Estimates, from a fitted model

For each compound: ML-estimated Debye temperature Θ_D [K]; ML-estimated melting point [K]
Pd5Ni2 = 316, 1592
NaCrPN11 = 324, 606
Rb3ZrCd12BrN10 = 266, 1206
CaNa2O2 = 554, 1697
Fe0.9Ni0.1 = 421, 1644
Ba2CuTe0.79W0.21O6 = 351, 1724
Sr2Pr2CuWO9 = 380, 1954
Al20Mo4Sb = 476, 1478
Ta0.98Cr0.02B2N = 632, 2523
LaMg2Sn2 = 253, 1295
NbCoGe = 468, 1846
PbI4 = 96.7, 518
Si2.17Ni0.83 (P63/mmc) = 517, 1283
Nb0.94Mo0.06 = 272, 2476
ZrTaNb = 195, 2108
NbSnSe2 = 212, 1348
LaAl0.3Ni4.7 = 370, 1583
ScOs4In12 = 250, 1359
Sr4Ga4P = 267, 1233
tetragonal CeZn2Ga2 (I4/mmm) = 307, 1291
Ho2Ga3Ru = 312, 1622
MgOs2 = 308, 2174
La0.85Ce0.15Cl3 = 229, 1077
TaGePt = 253, 1730
BW3 = 426, 2893
LaTlSe2 = 171, 1462
hexagonal Mn2.9Ge1.1 (P63/mmc) = 372, 1307
TiLi = 352, 938
tetragonal PrHg2Si2 (I4/mmm) = 236, 1174
TmVB4 = 792, 2574
Ca3Co4Ge4 = 342, 1361
HgGeTe3 = 148, 763